A fitted model's guesses for known or invented materials (not calculations)

| compound | symmetry | system | theory | remark | result |
|---|---|---|---|---|---|
| non-crystalline Si₂₆.₈Sr₁₁.₄Al₂.₄O₄₁N₁₈.₄ | - | - | ML-r2SCAN+rVV10 | a learned potential made the glass | formation energy -2.50 eV/atom |
| Br₆Li₂Te | No. 148 | - | ML-r2SCAN+rVV10 | - | estimated band gap 2.72 eV |
| O₆OsRhYb₂ | No. 12 | (001) surface | ML-r2SCAN meta-GGA | - | surface energy 1.50 J/m2 |
| amorphous SiO₂/HfO₂ gate stack with 75% Ba–25% Cs oxide dipole layer | - | - | ML-r2SCAN meta-GGA | a learned potential made the glass; this method failed a lab check; the HfO2 is largely crystalline | threshold shift -1.566 V |
| R-3c Al2O3(0001) on P21/m PbTi3O7(001) | - | - | ML-r2SCAN+rVV10 with HSE06 band edges | - | valence offset (film less substrate) -0.95 eV |
| β-AlIn₀.₂₅Ga₀.₇₅O₃/β-Al₁.₅Ga₀.₅O₃, (2̄01) orientation, at the in-plane lattice constant of β-Al₀.₅Ga₁.₅O₃ | - | - | an ML model of a dielectric-dependent hybrid+SOC | this method failed a lab check | electron barrier from the first layer into the second 0.61 eV |
| YPd2Zn | P4/mmm | - | ML-r2SCAN meta-GGA | - | plasma frequency 5.64 eV |
| ClFGe | No. 11 | - | ML-r2SCAN+rVV10 | - | hole mass 1.48 m_e |
| Br₅Mg₃NiTe₂Y₃ | No. 11 | - | ML-r2SCAN+rVV10 | - | estimated band gap 0.25 eV |
| BaHgMgS₁₂Ta₂Zn | No. 2 | - | ML-r2SCAN meta-GGA | - | formation energy -0.99 eV/atom |
| MgO₃Se | No. 62 | nitrogen-for-oxygen substitution, in the growth that favours it most | ML-r2SCAN with HSE06 band edges | further charges may be stable | formation energy with Fermi level in mid gap 3.33 eV |
| F-43m CdSe(100) on P-3m1 BaMg2Bi2(0001) | - | - | ML-r2SCAN+rVV10 with HSE06 band edges | - | valence offset (film less substrate) -1.49 eV |
| amorphous Co54Hf46 oxide | - | - | ML-r2SCAN meta-GGA | a learned potential made the glass | static dielectric constant 17.1 |
| AuLaO₂ | No. 194 | - | ML-r2SCAN meta-GGA | - | formation energy -2.36 eV/atom |
| LiMgPtSb | F-43m | - | ML-r2SCAN meta-GGA | - | formation energy -0.62 eV/atom |
| Ga₃Y | No. 194 | (101̄2) surface | ML-r2SCAN meta-GGA | - | work function 3.88 eV |